A fitted model's guesses for materials that may not exist

ML-DD-RSH-CAM with spin-orbit coupling predicts that orthorhombic lanthanum sulfide iodide in Pbca, No. 61 has a predicted band gap of 3.76 eV.
ML-RPBE predicts that the monoclinic ZrNb5Ni4(100) surface in C2/m, No. 12 has a N adsorption energy (RPBE) of -2.29 eV.
ML-r²SCAN gives orthorhombic RuSO4 in Cmcm, No. 63 an effective hole mass of 2.55 mₑ.
ML-r²SCAN predicts that monoclinic MgTi2O2(PO4)2 in P21/c, No. 14 has an ε_inf of 3.55.